Estimates for ideal, clean interfaces

[ML-r2SCAN+rVV10] Imma Ca3GeO(110) on P-3m1 MgBr2(0001): work of separation = 0.36 J/m²
[ML-r2SCAN+rVV10] orthorhombic Pd₃S(111)/tetragonal Sn(110) interface: work of separation = 2.87 J/m²
[ML-r2SCAN+rVV10] cubic Ge(111)/hexagonal PbI₂(0001) interface: work of separation = 0.3 J/m²
[ML-r2SCAN+rVV10] film of Ag(111) on rock salt-type CaO(001) (remark: this method failed a lab check: a work of adhesion's change between two substrates): work of separation = 0.73 J/m²
[ML-r2SCAN+rVV10] trigonal Hf₂N₂S(011̄1)/orthorhombic Sr₃SiO(010) interface: work of separation = 1.11 J/m²
[ML-r2SCAN+rVV10] orthorhombic ZrPtGe(001)/orthorhombic NiGe(011) interface: work of separation = 2.53 J/m²
[ML-r2SCAN+rVV10] tetragonal TiAl(101)/rhombohedral IrF₃(0001) interface (remark: this method failed a lab check: work of separation): work of separation = 4.26 J/m²
[ML-r2SCAN+rVV10] P-62m Pd2Si(10-10) on Pnma Ni3B(001): work of separation = 3.84 J/m²